ML estimates for known or invented materials (not calculations).

Task: estimate the ML-r2SCAN+rVV10 result for tetragonal ordered Ba₀.₇₅Sr₀.₂₅Te(110) (P4/mmm) (from the bulk band edges).
Answer: ionization potential 4.61 eV

Task: estimate the ML-r2SCAN, with HSE06's ε∞ result for orthorhombic IrO₆SrTe (Pbcn).
Answer: total (electronic + ionic) dielectric constant 9.9

Q: What does ML-r²SCAN give for trigonal Ca₂Hg₇ (P3̄m1)?
A: The predicted bandgap energy is 0.00 eV.

Task: estimate the ML-r2SCAN+rVV10 result for hexagonal Cr₃Ge₅Te₁₂V₆ (P6₃22).
Answer: unscreened plasma frequency 0.96 eV

Task: estimate the ML-HSE06 + SOC result for the AlP₁₋ₓSbₓ (x = 0.9375)–InₓGa₁₋ₓP (x = 0.375) heterointerface on a (001) GaAs substrate (remark: this method failed a lab check).
Answer: conduction band lineup (In₀.₃₇₅Ga₀.₆₂₅P measured from AlP₀.₀₆₂₅Sb₀.₉₃₇₅) 0.25 eV

Task: estimate the ML-r2SCAN+rVV10 result for Sn4TeIrO12 (P42/mnm).
Answer: bulk modulus K 213 GPa

Q: What does ML-RPBE give for orthorhombic GaMg₃Rh₃Zn₂(010) (Amm2)?
A: The RPBE adsorption energy of H is -0.43 eV.

Q: What does ML-HSE06 + SOC give for the Si₁₋ₓGeₓ (x = 0.25)–Si heterointerface on a (001) GaAs substrate (remark: this method failed a lab check)?
A: The conduction band lineup (Si measured from Si₀.₇₅Ge₀.₂₅) is -0.18 eV.